Ba5Cr10Co2Ge4O29 in #2; ML-r²SCANh; enthalpy of formation: -2.42 eV/atom
Mn2TcGeTl4 in #121; ML-r²SCAN+rVV10; Drude plasma energy ħΩ_p: 2.48 eV
PbSe(100) [Fm-3m]/Ba2ZnN2(110) [I4/mmm] interface; ML-r²SCAN+rVV10 with HSE06 band edges; barrier height for holes going from PbSe to Ba2ZnN2: 0.62 eV
Hf3Mg6Sc2In5Au4 in P-62m; ML-DFT-r2SCAN; bulk modulus B: 84 GPa
crystalline TiZrN2 on amorphous Al2O3; ML-DFT-r2SCAN (remark: a learned potential made the glass; this method failed a lab check); eWF: 3.21 eV
ZrZn2Ge in #123; ML-DFT-r2SCAN; bulk resistivity at room temperature: 11.0 uOhm cm
Y3GdO6 in #206, Y hopping between interstitial positions, ion charge: 3, path: the easiest; ML-r²SCAN on a learned potential's paths; Em: 1.50 eV
non-crystalline Si0.62Mg0.38O0.74N0.58; ML-r²SCAN+rVV10 (remark: a learned potential made the glass); E_form: -2.12 eV/atom
KZrH2Cl8 in #2; ML-r²SCAN+U+rVV10; hole effective mass mh*: 8.2 m_0
ZnBeSe2 in #31; ML-r²SCAN, without spin-orbit coupling, averaged at 300 K, over all directions; average effective mass of holes: 0.58 m_0
VNi2/Cd2SeTe(001) contact; ML-DFT-r2SCAN; interfacial energy: 1.09 J m⁻²
Sr2GaAlSe5 in #36, point defect Fe(Ga); ML-DFT-HSE06 (remark: further charges may be stable); trap level Et − Ev (−/0): 1.05 eV
ZnMnIn2O6 in #146; ML-r²SCAN+U; electron band mass: 1.57 m_0
EuAsO2F in #11; ML-DFT-r2SCAN; enthalpy of formation: -2.53 eV/atom
MgO2H2(0001) [P-3m1]/Pb3O4(110) [Pbam] interface; ML-r²SCAN+rVV10 with HSE06 band edges; barrier height for holes going from MgO2H2 to Pb3O4: -0.99 eV
Zr5Si3(10-10) [P6_3/mcm] deposited on SrO(100) [Fm-3m], fit 2; ML-r²SCAN+rVV10 with HSE06 band edges (remark: this method failed a lab check); ΦBn: 0.45 eV